amorphous Te0.54Ge0.34Sb0.12 / ML-HSE06 (remark: a learned potential made the glass) / estimated band gap excluding tail states 1.20 eV
amorphous S0.37Te0.32P0.22Se0.09 / ML-HSE06 (remark: a learned potential made the glass) / estimated band gap excluding tail states 1.79 eV
amorphous Si0.42Te0.41Ge0.11Se0.06 / ML-r2SCAN+D3 (remark: a learned potential made the glass) / estimated band gap excluding tail states 1.30 eV
amorphous silicon lanthanum aluminum oxynitride (La/(Si+La+Al) = 0.29, Al/(Si+La+Al) = 0.04, N/(N+O) = 0.31) / ML-r²SCAN (remark: a learned potential made the glass) / estimated electronic band gap taking tail states into account 3.34 eV